Calculated results with some random noise added

When the In interstitial carrying total charge +1 in HfO2 (polar orthorhombic) is calculated with approximate r2SCAN, the long-range migration barrier (along [0 0 1]) is 1.51 eV.
We ran approximate HSE06 on Fe on Ga's site next to a vacancy of N in hexagonal GaN and found that its energy gain upon Fe_Ga(0) + v_N(+3) → Fe_Ga–v_N(+3) is -0.18 eV.